Estimates for ideal, clean interfaces

[estimated r2SCAN+rVV10] orthorhombic Ni2Si(100)/orthorhombic LiC(011) stack (remark: this method failed a lab check: work of separation): work of separation = 2.66 J/m²
[estimated r2SCAN+rVV10] P63/mmc CuAlO2(10-10) on P4/nmm LaCuOS(001): work of separation = 0.74 J/m²
[estimated r2SCAN+rVV10] tetragonal Hf3Si2(111)/hexagonal ZrTe(10-10) stack: work of separation = 1.45 J/m²
[estimated r2SCAN+rVV10] cubic LuIr2(100)/cubic CuS2(100) stack: work of separation = 3.38 J/m²
[estimated r2SCAN+rVV10] orthorhombic Ca2SiO4(100)/monoclinic BiSe2(100) stack: work of separation = 0.73 J/m²
[estimated r2SCAN+rVV10] cubic Mo3Si(110)/hexagonal LiPd(10-11) stack: work of separation = 2.96 J/m²
[estimated r2SCAN+rVV10] tetragonal GeO2(100)/SiO2(110) (I-42d) stack: work of separation = 1.3 J/m²
[estimated r2SCAN+rVV10] cubic YNi2(110)/cubic SmRh(100) stack: work of separation = 3.95 J/m²